Estimates, from a fitted model

# ML-estimated elastic constant C44 [GPa]; ML-estimated volume per atom V₀ [Å³]; ML-estimated polycrystalline shear modulus [gigapascals]
V<sub>0.7</sub>O<sub>0.3</sub> is 104 10.97 100
Fe<sub>0.57</sub>Ni<sub>0.43</sub> is 98 11.65 59
YNiGa (P-62m) is 60 18.06 40
LuVPbO<sub>5</sub> is 35.9 14.47 35